A fitted model's guesses.

According to ML-HSE06 + SOC, the In0.625Ga0.375As0.875Sb0.125–Al0.8125Ga0.1875As0.5Sb0.5 heterointerface grown on InP(001) (remark: this method failed a lab check) has a conduction band offset of Al0.8125Ga0.1875As0.5Sb0.5 with respect to In0.625Ga0.375As0.875Sb0.125 of 1.02 eV. At the ML-HSE06 + SOC level, Si0.6875Ge0.3125/Si0.5625Ge0.4375 on Si0.625Ge0.375(001) (remark: this method failed a lab check) shows a conduction band offset of Si0.5625Ge0.4375 with respect to Si0.6875Ge0.3125 of 0.11 eV. At the ML-HSE06 + SOC level, the AlAs0.75Sb0.25–InP heterointerface grown on GaAs(110) (remark: this method failed a lab check) shows a conduction band offset of InP with respect to AlAs0.75Sb0.25 of -0.10 eV. At the ML-HSE06 + SOC level, the Al0.1875Ga0.8125As–GaAs0.9375P0.0625 heterointerface grown on AlAs0.1875P0.8125(001) (remark: this method failed a lab check) shows a conduction band offset of GaAs0.9375P0.0625 with respect to Al0.1875Ga0.8125As of -0.05 eV.